Learned estimates of DFT results.

[ML-r2SCAN+rVV10] amorphous Zr89Mo8Ca3 oxide (remark: a learned potential made the glass): mass density = 5.45 g/cm³
[ML-r2SCAN+rVV10 with HSE06 band edges] BiSb3Te6 in #8, lead atom occupying a bismuth lattice site (remark: further charges may be stable): (0/−1) CTL above the VBM = 0.00 eV
[ML-r2SCAN] largely disordered AlBa–a-HfSiO4 interface (remark: a learned potential made the glass; this method failed a lab check): metal gate effective work function = 3.54 eV
[ML-r2SCAN] Li2Ga3Al2 in #139: B0 = 56 GPa
[ML-HSE06 on a learned potential's paths] Sr2CoSbO6 in #12, oxygen vacancy diffusion, ion charge: -2, path: the easiest: migration barrier Em = 0.78 eV
[ML-r2SCAN] CoTa3S6 in P6322, (10-10) surface: vacuum work function = 4.48 eV
[ML-r2SCAN+rVV10] ordered FrI0.25Br0.75 in #65: E_form = -1.87 eV/atom
[ML-r2SCAN] Co2AlP (100) in #123: E_surf = 1.61 J/m^2
[ML-r2SCAN] a-Zn-Al-O (cation ratio Zn:Al = 82:18) (remark: a learned potential made the glass): εs = 11.3
[ML-r2SCAN+rVV10] Ga(010)/1L InSe contact: energy per unit area to separate the interface into unrelaxed slabs = 0.41 J/m^2
[ML-r2SCAN] Ti9Nb9Ga4P16 (10-12) in #187: E_surf = 1.72 J/m^2
[ML-r2SCAN] Ti2PdPtZn4 in #115: B0 = 152 GPa